Surrogate-model predictions

YbIn(110) (Pm-3m)/NiSb<sub>2</sub>(101) (Pnnm) | estimated r2SCAN+rVV10 | work of separation (WoS): 1.7 J m-2
YGa<sub>2</sub>(0001) (P6/mmm)/SbI<sub>3</sub>(0001) (R-3) | estimated r2SCAN+rVV10 (remark: this method failed a lab check: work of separation) | work of separation (WoS): 2.2 J m-2
Ru<sub>5</sub>Si<sub>3</sub>(010) (Pbam)/NiB(111) (Cmcm) | estimated r2SCAN+rVV10 | work of separation (WoS): 3.5 J m-2
BaSiN<sub>2</sub>(010) (Cmce)/LaTaO<sub>4</sub>(100) (P2<sub>1</sub>/c) | estimated r2SCAN+rVV10 | work of separation (WoS): 0.8 J m-2
Ti(10-11) (P6<sub>3</sub>/mmc)/NbC(100) (Fm-3m) | estimated r2SCAN+rVV10 | work of separation (WoS): 3.7 J m-2
Bi(0001) (R-3m)/RuAl(100) (Pm-3m) | estimated r2SCAN+rVV10 | work of separation (WoS): 2.8 J m-2
Pm-3m CoAl(110) on Pnma CsPbBr3(010) | estimated r2SCAN+rVV10 (remark: this method failed a lab check: work of separation) | work of separation (WoS): 0.9 J m-2
Pd(111)/Ti-terminated Ti<sub>3</sub>SiC<sub>2</sub>(0001) | estimated r2SCAN+rVV10 (remark: this method has passed no lab check, and failed one on pairs that react) | interfacial cleavage energy: 5.6 J m-2
TiAl(101)/TiAl-terminated Ti<sub>3</sub>AlC(111) | estimated r2SCAN+rVV10 (remark: this method has passed no lab check, and failed one on pairs that react) | interfacial cleavage energy: 4 J m-2
YPd<sub>3</sub>(100) (Pm-3m)/BP(100) (F-43m) | estimated r2SCAN+rVV10 (remark: this method failed a lab check: work of separation) | work of separation (WoS): 3.5 J m-2
CdS(110) (F-43m)/GaF<sub>3</sub>(01-12) (R-3c) | estimated r2SCAN+rVV10 | work of separation (WoS): 0.4 J m-2
I4/mmm In(001) on P41212 Ti5Si4(001) | estimated r2SCAN+rVV10 | work of separation (WoS): 2.2 J m-2
In(110) (I4/mmm)/TaN(100) (Fm-3m) | estimated r2SCAN+rVV10 | work of separation (WoS): 1.1 J m-2
ZnS(110) (F-43m)/Na<sub>3</sub>Sb(10-10) (P6<sub>3</sub>/mmc) | estimated r2SCAN+rVV10 | work of separation (WoS): 0.5 J m-2
MoS<sub>2</sub>(0001) (P6<sub>3</sub>/mmc)/Sb<sub>2</sub>Te<sub>3</sub>(0001) (R-3m) | estimated r2SCAN+rVV10 | work of separation (WoS): 0.3 J m-2
Ca(001)/NiGe(111) | estimated r2SCAN+rVV10 (remark: this method has passed no lab check, and failed one on pairs that react) | interfacial cleavage energy: 2.2 J m-2